Neural-network predictions for materials that may not exist (not simulated directly):

ML-r²SCAN, quasi-harmonic to first order gives SrAuSi2 (P21/m) an average linear CTE at 300 K (r2SCAN) of 12.9 ppm/K.